Formula & Space group & System & Method & Remark & Result \\
\hline
P-3m1 PtS2(0001) on R-3c Ga2O3(01-12) & - & - & ML-r2SCAN+rVV10 & this method failed a lab check & work of separation 0.49 J/m² \\
cubic ScAs(100)/tetragonal MgF$_2$(110) interface & - & - & ML-r2SCAN+rVV10 & this method failed a lab check & work of separation 0.59 J/m² \\
CrSrP$_2$O$_7$ & F222, no. 22 & temp. 300 K & ML-r2SCAN+U & - & isotopically pure lattice thermal conductivity 2.60 W/(m K) \\
amorphous silicon scandium titanium oxynitride (Si$_{0.44}$Sc$_{0.3}$Ti$_{0.26}$O$_{1.586}$N$_{0.176}$) & - & - & ML-HSE06 & a learned potential made the glass & predicted gap with tail states 3.83 eV \\
(001) Ta$_3$Sr$_2$Ba$_4$P$_3$O$_{18}$ surface & C2, no. 5 & from the bulk band edges & ML-r2SCAN+U & - & ionization potential 3.80 eV \\
Rh$_{11}$Co$_2$ThLiBa & P$\bar{3}$m1, no. 164 & - & ML-r2SCAN & - & plasma frequency 3.37 eV \\
LaIn2SbO8 & Cc & - & ML-r2SCAN & - & mean electron effective mass 0.59 electron masses \\
rhombohedral KBiS$_2$(10$\bar{1}$4)/cubic InSb(110) & - & - & ML-r2SCAN+rVV10 with HSE06 band edges & - & valence offset (film less substrate) -1.51 eV \\
CaSrAs$_2$O$_7$ & P$\bar{1}$, no. 2 & - & ML-r2SCAN & - & electronic permittivity 2.98 \\
Co$_4$BeO$_5$ & I4/m, no. 87 & neutral O monovacancy (VO), O-rich regime & ML-r2SCAN & - & formation energy 4.52 eV \\
CuPt$_{14}$Mo & P4/mmm, no. 123 & - & ML-r2SCAN & - & formation energy -0.11 eV per atom \\
(001) CdAs$_2$PPd$_3$ surface & Imma, no. 74 & - & ML-r2SCAN & - & work function 4.76 eV \\
hexagonal TaSi$_2$(0001)/SiC(100) [F$\bar{4}$3m] interface, lattice match 2 & - & - & ML-r2SCAN+rVV10 & this method failed a lab check & work of separation 4.62 J/m² \\
P6422 TaSi2(0001) on Pnma GeSe(100) & - & - & ML-r2SCAN+rVV10 with HSE06 band edges & this method failed a lab check & electron barrier 0.53 eV \\
monoclinic MgWO$_4$(010)/tetragonal CuGaS$_2$(101) interface & - & - & ML-r2SCAN+rVV10 & this method failed a lab check & work of separation 0.43 J/m² \\
Tl$_3$Be/amorphous SiO$_2$ gate stack & - & - & ML-r2SCAN & a learned potential made the glass; this method failed a lab check & effective work function 3.69 eV \\